Please note that all values here are machine-learned estimates of the indicated method's results, not actual calculations or measurements. Some random noise has been added.

With the ML-DFT-HSE06 functional, the complex binding energy (energy cost of separating the pair) for neutral defects for substitutional vanadium on the indium site complexed with a nitrogen interstitial in CuAu-type InGaAs2 (an ordered alloy) works out to about 2.5 eV.
For the Cu (111)-on-rutile-type MgF2 (110) interface carrying 11.8 atoms/nm² of Cl (remark: this method failed a lab check: a work of adhesion's change between two substrates), the ML-r2SCAN+rVV10 work of adhesion (energy per area to part the interface into relaxed surfaces, leaving the impurity where the energy is lower) is 0.3 J m⁻².
Entry for TiN (001) deposited over 0.33 ML of Si on TaN (001) (rock salt type) (remark: this method has passed no lab check, and failed one on pairs that react): ML-r2SCAN+rVV10 interfacial work of separation (both surfaces relaxed, impurity retained by the one that binds it more strongly) = 2.4 J m⁻².
Using ML-DFT-r2SCAN, we find that the segregation energy (dopant energy at the best interface site minus that inside the semiconductor) for the Mg0.8Al0.2O1.1/Si (001) heterointerface hosting Hf at an interstitial site (remark: an idealized interface; a learned potential made the glass) is about -0.07 eV.
For the dopant segregation energy (best interface site relative to the semiconductor interior, negative if the interface is preferred) of the As-on-Si substitution sitting between the Os film and the Si (110) surface (remark: an idealized interface), ML-DFT-r2SCAN yields -0.8 eV.
This section concerns Ag on Si's site next to vanadium on Ge's site in zinc-blende SiGe (F-43m, an ordered alloy), whose association energy for neutral defects (positive if bound) in ML-DFT-HSE06 is about 2.04 eV.
Within the ML-DFT-HSE06 approximation, the binding energy (positive if they attract) (between neutral defects) for the F$_\text{i}$–Fe$_\text{Si}$ center in diamond cubic Si takes the value 1.2 eV.
ML-DFT-r2SCAN solute segregation energy (energy with the dopant at its preferred interface site less that with it in the semiconductor) for In substituting for Si at the interface that Si (001) forms with CaGe (remark: an idealized interface): -1.1 eV.
System: a complex of substitutional Be and substitutional Sb in Si; functional: ML-DFT-HSE06; Eb (neutral pair from neutral constituents, isolated defects minus complex): 1.9 eV.
Here the interface segregation energy (lowest-energy interface site minus semiconductor bulk site) for the In-on-Si substitution at the interface of GdSi2 on Si (110) (remark: an idealized interface) is given by ML-DFT-r2SCAN as about -1.3 eV.
Estimated E_bind for neutral defects (positive if bound) for the (Cu_Al–Cuᵢ) defect complex in alpha-Al₂O₃ (ML-DFT-HSE06): about 6.0 eV.
